Within ML-r2SCAN with HSE06 band edges, the point defect V(O) in monoclinic Sc4OS5 (space group C2/m, no. 12) (at the defect's most favorable μ limit) (remark: further charges may be stable) is found to have a formation energy with the Fermi level at midgap of -0.4 eV.
Within ML-r2SCAN with HSE06 band edges, interstitial H in B (space group Pnnm) (in the growth that favours it most) (remark: further charges may be stable) is found to have a formation energy with the Fermi level at midgap of 1.8 eV.
Within an ML model of the study of a defect (r2SCAN, against HSE06's band edges), W on Nb's site in Hg2Nb2O7 (space group C2/c) (remark: further charges may be stable) is found to have a mid-gap defect formation energy in the most favourable chemical-potential limit of -0.6 eV.
Within ML-r2SCAN with HSE06 band edges, the point defect S(i) in cubic iridium triphosphide (IrP3) (space group Im-3, no. 204) (at the defect's most favorable μ limit) (remark: further charges may be stable) is found to have a formation energy with the Fermi level at midgap of 2.7 eV.